Neural-network predictions for materials that may not exist (not simulated directly).

| Crystal | Space group | System | Method | Ionisation energy [eV] |
|---|---|---|---|---|
| TlSb3F18 | P-3 | (0001) surface, from the bulk band edges | ML-DFT-r2SCAN | 11.04 |
| Sr2Ca2Sb2O | #139 | (310) slab, from the bulk band edges | ML-DFT-r2SCAN | 3.51 |
| TiOBr | #59 | (011) slab, from the bulk band edges | ML-r2SCAN+U | 5.78 |
| CaSbF5 | #9 | (111) slab, from the bulk band edges | ML-DFT-HSE06 | 7.88 |
| Ca2Ti3O8 | #12 | (100) slab, from the bulk band edges | ML-DFT-r2SCAN | 3.70 |
| Sr2PbMoO6 | #14 | (11-1) slab, from the bulk band edges | ML-DFT-r2SCAN | 4.71 |
| ScInF4 | C2/c | (001) surface, from the bulk band edges | ML-DFT-HSE06 | 5.57 |
| Ca2La2SiO7 | #4 | (100) slab, from the bulk band edges | ML-DFT-r2SCAN | 4.59 |
| SrAc2Ta2O9 | Cmc21 | (110) surface, from the bulk band edges | ML-DFT-r2SCAN | 6.00 |
| Sr5W3O14 | Cc | (001) surface, from the bulk band edges | ML-DFT-HSE06 | 5.41 |
| SrLa2Cu2O6 | #139 | (101) slab, from the bulk band edges | ML-DFT-HSE06 | 4.77 |
| C11H14N2OS | P-1 | (01-1) surface, from the bulk band edges | ML-DFT-HSE06 | 5.71 |
| NaCuS2 | #58 | (100) slab, from the bulk band edges | ML-DFT-HSE06 | 6.31 |
| NaLiCN2 | #129 | (101) slab, from the bulk band edges | ML-DFT-HSE06 | 4.70 |
| Sr4SnTe5MoS3 | #1 | (101) slab, from the bulk band edges | ML-r2SCAN+rVV10 | 4.95 |
| CsK2P | Fm-3m | (110) surface, from the bulk band edges | ML-r2SCAN+rVV10 | 2.10 |
| NiSr(O2)2 | #12 | (010) slab, from the bulk band edges | ML-DFT-r2SCAN | 4.78 |
| SnBrF | #4 | (001) slab, from the bulk band edges | ML-DFT-r2SCAN | 6.54 |
| MgMo2O7 | #13 | (010) slab, from the bulk band edges | ML-r2SCAN+U | 8.65 |
| MgSO4·H2O | #15 | (11-1) slab, from the bulk band edges | ML-DFT-HSE06 | 9.06 |
| SrLaSe2F | P4/nmm | (001) surface, from the bulk band edges | ML-DFT-HSE06 | 5.42 |
| POBr | P212121 | (001) surface, from the bulk band edges | ML-r2SCAN+rVV10 | 6.48 |
| CuAlGeS4 | #82 | (100) slab, from the bulk band edges | ML-DFT-HSE06 | 7.05 |
| Ba2PbHfO6 | #148 | (11-23) slab, from the bulk band edges | ML-DFT-HSE06 | 6.58 |
| Na2Ga(SO4)F3 | #60 | (010) slab, from the bulk band edges | ML-DFT-HSE06 | 8.41 |
| In2S3 | #12 | (100) slab, from the bulk band edges | ML-r2SCAN+rVV10 | 6.54 |
| MgAl2O4 | #15 | (110) slab, from the bulk band edges | ML-DFT-HSE06 | 7.60 |
| MnSrF6 | R-3 | (0001) surface, from the bulk band edges | ML-DFT-HSE06 | 11.37 |
| CdBe2S3 | Cmc21 | (010) surface, from the bulk band edges | ML-DFT-HSE06 | 6.80 |
| AgMgScSe3 | #160 | (11-20) slab, from the bulk band edges | ML-DFT-HSE06 | 5.71 |
| CCrO4 | Cmcm | (112) surface, from the bulk band edges | ML-DFT-HSE06 | 8.30 |
| Ca6YGa(BO3)6 | #148 | (3-2-12) slab, from the bulk band edges | ML-DFT-r2SCAN | 6.64 |